Formula	Symmetry	Case	Theory	E_vac − E_VBM [eV]
La3NTe3	#14	(10-1) surface	ML-DFT (r2SCAN)	4.95
PbSn2O6	P42/mnm	(110) surface	ML-r²SCAN+rVV10	7.62